Rough figures, taken from calculations and perturbed at random

* cubic Sc2O3 [Ia-3], vacant Sc site with a single N atom replacing O as its nearest neighbour: approximate HSE06 ε(0/-3) referenced to the valence band edge 3 eV
* crystalline InGaZnO4, with Ga and Zn ordered in rows, Zn replacing a Ga atom beside a Sn_In substitution: approximate HSE06 binding energy with pair and constituents neutral 2.44 eV
* HfO2 [Pca21], nearest-neighbour pair of the C_O substitutional defect and Zr at a site normally held by Hf: approximate HSE06 (remark: the host may rearrange around C_O–Zr_Hf(+4); C_O–Zr_Hf(+4) may not be converged) location of ε(+4/+3) above the valence band edge 2.42 eV
* Cu [Fm-3m], vacancy-mediated Si diffusion, fcc, on Cu's site, paired with a vacancy of Cu: approximate r2SCAN energy barrier for diffusion (excluding formation) (in all three dimensions) 1.33 eV
* 2H-MoS2 [P63/mmc], niobium substituting for molybdenum beside nitrogen on the sulfur site: approximate HSE06 association energy for N_S(0) + Nb_Mo(-1) → N_S–Nb_Mo(-1) 0.2 eV
* α-quartz SiO2, carbon atom occupying an oxygen site: approximate HSE06 thermodynamic charge transition level (0/-1) from the valence band 5.07 eV
* cubic BN, 1NN complex of one Si atom in place of a host B atom with a vacancy on the N sublattice: approximate HSE06 transition level below conduction band (-1/-2) 1.57 eV
* silicon, substitutional Te on the Si site directly beside the As-on-Si substitution: approximate HSE06 fixed-charge binding energy (q = +1) 0.63 eV
* wurtzite GaN [P63mc], F_N substitutional defect directly beside substitutional As on the N site: approximate HSE06 energy of the +2/0 transition above the valence band top 2.54 eV
* hexagonal La2O3, complex of a F_O substitution and Ge at a La site: approximate HSE06 (remark: the host may rearrange around F_O–Ge_La(-2)) stabilization energy of the pair in F_O(+1) + Ge_La(-3) → F_O–Ge_La(-2) 0.6 eV
* rhombohedral LaAlO3 [R-3c], nitrogen at an oxygen site next to a missing aluminum atom: approximate HSE06 binding energy of the neutral pair 3.67 eV
* Pt, Al_Pt–V_Pt complex, fcc: approximate r2SCAN rate-limiting migration barrier (in all three dimensions) 0.85 eV
* bixbyite Y2O3, Hf_Y-V_O pair: approximate HSE06 binding energy (positive if they attract) (Hf_Y(-1) + v_O(-1) → Hf_Y–v_O(-2)) -0.29 eV
* α-Al2O3 [R-3c], nearest-neighbour configuration of the Hf_Al substitutional defect and the Mg-on-Al substitution: approximate HSE06 fixed-charge binding energy for Hf_Al(-1) + Mg_Al(-1) → Hf_Al–Mg_Al(-2) -0.2 eV
* rhombohedral YOF, Ta(i) [+5]: approximate HSE06 (remark: In r2SCAN a form with the displaced host atom further from the guest, or the host further rearranged, lies up to 0.3 eV below the lowest compact form; In r2SCAN the search met a form with two or more host atoms on other elements' sites, 3.6 eV under the path's top; The r2SCAN search in 96 sites also met a path whose top is at only about 2.0 eV) migration enthalpy (within the (0 0 1) plane) 3.08 eV
* zinc-blende GaAs, Ga on As's site next to In on Ga's site: approximate HSE06 thermodynamic +1/0 level above the valence band -0.11 eV
* ZB InP, S occupying one P site with the C_P substitutional defect as its nearest neighbour: approximate HSE06 association energy for C_P(-1) + S_P(+1) → C_P–S_P(0) -0.22 eV
* 4H-SiC [P63mc], B_C-V_Si pair: approximate HSE06 (remark: B_C–v_Si can rearrange into a lower defect; v_Si can rearrange into a lower defect) reaction energy gain for B_C(-1) + v_Si(-2) → B_C–v_Si(-3) 0.51 eV
* zinc-blende GaSb, one Si atom in place of a host Sb atom as a nearest neighbour of the Sb monovacancy: approximate HSE06 (remark: Si_Sb–v_Sb can rearrange into a lower defect; v_Sb can rearrange into a lower defect) binding energy (positive if they attract) (Si_Sb(-1) + v_Sb(+1) + 2 h⁺ → Si_Sb–v_Sb(+2)) 0.52 eV
* zinc-blende ZnSe, nearest-neighbour pair of H at an interstitial site and a vacant Zn site: approximate HSE06 energy gain upon v_Zn(-2) + H_i(+1) → v_Zn–H_i(-1) 1.77 eV
* sinoite (Si2N2O), C-on-N substitution directly beside N on the O sublattice: approximate HSE06 equilibrium binding energy at the valence band's top 0.73 eV
* BAs [F-43m], Mo migration by the interstitial mechanism, zinc-blende, charge +1, unpaired electrons: 1: approximate r2SCAN (remark: If the spin changes on the way, to 3 unpaired electrons, the barrier in r2SCAN could be as low as 3.10 eV; If the spin changes on the way, to 3 unpaired electrons, the barrier in HSE06 could be as low as 3.05 eV) rate-limiting migration barrier (in all three dimensions) 3.58 eV
* wurtzite ZnO, Fe(i)(+2), unpaired electrons: 4: approximate r2SCAN hopping barrier for long-range diffusion (within the (0 0 1) plane) 0.34 eV
* CaF2 [Fm-3m], Li on interstitial sites, q = +1, fluorite-type: approximate r2SCAN migration enthalpy (in all three dimensions) 1.53 eV